Output of a DFT surrogate (not calculations)

| Compound | Space group | Case | Functional | Heat of solution with respect to the pure elemental solute [eV] |
|---|---|---|---|---|
| Ag | P63/mmc | dilute La solute | ML-r²SCAN | -0.05 |
| Os | P63/mmc | dilute Mn solute | ML-r²SCAN | 0.38 |